an ML model of a dielectric-dependent hybrid+SOC gives the β-(Al0.375Ga0.625)2O3/β-Al0.5In0.25Ga1.25O3 interface on a (001) β-Al0.5Ga1.5O3 substrate (remark: this method failed a lab check) a ΔEc (β-Al0.5In0.25Ga1.25O3 relative to β-Al0.75Ga1.25O3) of -0.49 eV. an ML model of a dielectric-dependent hybrid+SOC gives the NaTaO3/CaHf0.25Ti0.75O3 interface on a (001) PbHf0.5Ge0.5O3 substrate (remark: this method failed a lab check) a ΔEc (CaHf0.25Ti0.75O3 relative to NaTaO3) of -0.13 eV. an ML model of a dielectric-dependent hybrid+SOC predicts that LaScO3/La0.5Bi0.5ScO3 on La0.5Y0.5ScO3(001) (remark: this method failed a lab check) has a ΔEc (La0.5Bi0.5ScO3 relative to LaScO3) of -1.56 eV. an ML model of a dielectric-dependent hybrid+SOC gives the β-AlIn0.25Ga0.75O3/β-Al1.5In0.25Ga0.25O3 interface on a (−201) β-Al0.75Ga1.25O3 substrate (remark: this method failed a lab check) a ΔEc (β-Al1.5In0.25Ga0.25O3 relative to β-AlIn0.25Ga0.75O3) of 0.39 eV. an ML model of a dielectric-dependent hybrid+SOC gives Sr0.5Pb0.5Hf0.5Sn0.5O3/SrSn0.75Ti0.25O3 on SrSnO3(001) (remark: this method failed a lab check) a ΔEc (SrSn0.75Ti0.25O3 relative to Sr0.5Pb0.5Hf0.5Sn0.5O3) of -0.26 eV. an ML model of a dielectric-dependent hybrid+SOC predicts that SrTiO3/BaSnO3 on PrScO3(001) (remark: this method failed a lab check) has a ΔEc (BaSnO3 relative to SrTiO3) of -0.67 eV. an ML model of a dielectric-dependent hybrid+SOC predicts that the Ba0.5Ca0.5Hf0.25Sn0.75O3/NaNbO3 interface on a (001) PbGeO3 substrate (remark: this method failed a lab check) has a ΔEc (NaNbO3 relative to Ba0.5Ca0.5Hf0.25Sn0.75O3) of -1.58 eV. an ML model of a dielectric-dependent hybrid+SOC predicts that the CaSnO3/LaScO3 interface on a (001) Sr0.5Pb0.5Sn0.75Ti0.25O3 substrate (remark: this method failed a lab check) has a ΔEc (LaScO3 relative to CaSnO3) of 2.25 eV. an ML model of a dielectric-dependent hybrid+SOC predicts that the β-(In0.125Ga0.875)2O3/β-AlIn0.25Ga0.75O3 interface on a (010) β-Al1.25In0.25Ga0.5O3 substrate (remark: this method failed a lab check) has a ΔEc (β-AlIn0.25Ga0.75O3 relative to β-In0.25Ga1.75O3) of 0.89 eV. an ML model of a dielectric-dependent hybrid+SOC gives the K0.5Ag0.5TaO3/LaGaO3 interface on a (001) KTa0.5Nb0.5O3 substrate (remark: this method failed a lab check) a ΔEc (LaGaO3 relative to K0.5Ag0.5TaO3) of 1.75 eV. an ML model of a dielectric-dependent hybrid+SOC gives the PbZrO3/LaInO3 interface on a (001) Ba0.5Pb0.5SnO3 substrate (remark: this method failed a lab check) a ΔEc (LaInO3 relative to PbZrO3) of 0.69 eV. an ML model of a dielectric-dependent hybrid+SOC gives the NaSbO3/PbSn0.5Ti0.5O3 interface on a (001) LSAT substrate (remark: this method failed a lab check) a ΔEc (PbSn0.5Ti0.5O3 relative to NaSbO3) of 1.31 eV. an ML model of a dielectric-dependent hybrid+SOC predicts that the SrHfO3/KNbO3 interface on a (001) PrScO3 substrate (remark: this method failed a lab check) has a ΔEc (KNbO3 relative to SrHfO3) of -3.01 eV. an ML model of a dielectric-dependent hybrid+SOC predicts that the Ba0.5Sr0.5TiO3/LaAl0.5In0.5O3 interface on a (001) NdScO3 substrate (remark: this method failed a lab check) has a ΔEc (LaAl0.5In0.5O3 relative to Ba0.5Sr0.5TiO3) of 2.56 eV. an ML model of a dielectric-dependent hybrid+SOC gives PbTiO3/YInO3 on SrTiO3(001) (remark: this method failed a lab check) a ΔEc (YInO3 relative to PbTiO3) of 1.61 eV. an ML model of a dielectric-dependent hybrid+SOC gives β-AlIn0.5Ga0.5O3/β-Al1.25In0.25Ga0.5O3 on β-Al0.25In0.5Ga1.25O3(010) (remark: this method failed a lab check) a ΔEc (β-Al1.25In0.25Ga0.5O3 relative to β-AlIn0.5Ga0.5O3) of 0.57 eV. an ML model of a dielectric-dependent hybrid+SOC gives β-Al1.5Ga0.5O3/β-Ga2O3 on β-Ga2O3(010) (remark: this method failed a lab check) a ΔEc (β-Ga2O3 relative to β-Al1.5Ga0.5O3) of -1.45 eV. an ML model of a dielectric-dependent hybrid+SOC gives NaTa0.25Sb0.75O3/CaTiO3 on KNbO3(001) (remark: this method failed a lab check) a ΔEc (CaTiO3 relative to NaTa0.25Sb0.75O3) of 0.65 eV. an ML model of a dielectric-dependent hybrid+SOC gives the Ba0.5Sr0.5ZrO3/K0.5Na0.5SbO3 interface on a (001) SrTiO3 substrate (remark: this method failed a lab check) a ΔEc (K0.5Na0.5SbO3 relative to Ba0.5Sr0.5ZrO3) of -3.46 eV. an ML model of a dielectric-dependent hybrid+SOC gives the Sr0.5Ca0.5TiO3/BiGa0.5Y0.5O3 interface on a (001) SrTiO3 substrate (remark: this method failed a lab check) a ΔEc (BiGa0.5Y0.5O3 relative to Sr0.5Ca0.5TiO3) of 0.82 eV. an ML model of a dielectric-dependent hybrid+SOC gives the Sr0.5Pb0.5Zr0.25Ti0.75O3/PbZrO3 interface on a (001) Ba0.5Sr0.5Hf0.75Ti0.25O3 substrate (remark: this method failed a lab check) a ΔEc (PbZrO3 relative to Sr0.5Pb0.5Zr0.25Ti0.75O3) of 0.72 eV. an ML model of a dielectric-dependent hybrid+SOC gives the NaNbO3/LaAlO3 interface on a (001) BaGeO3 substrate (remark: this method failed a lab check) a ΔEc (LaAlO3 relative to NaNbO3) of 2.11 eV. an ML model of a dielectric-dependent hybrid+SOC predicts that the β-(Al0.75In0.25)2O3/β-AlIn0.25Ga0.75O3 interface on a (001) β-Al0.25Ga1.75O3 substrate (remark: this method failed a lab check) has a ΔEc (β-AlIn0.25Ga0.75O3 relative to β-Al1.5In0.5O3) of -0.26 eV. an ML model of a dielectric-dependent hybrid+SOC gives the PbZr0.25Ti0.75O3/CaSnO3 interface on a (001) PbZr0.25Ti0.75O3 substrate (remark: this method failed a lab check) a ΔEc (CaSnO3 relative to PbZr0.25Ti0.75O3) of 0.64 eV.